Estimates from a network trained on simulations for materials that may not exist:

PbPuCl$_6$ in R$\bar{3}$ was studied in ML-r2SCAN+U, where its volume equals 31.4 Å³ per atom.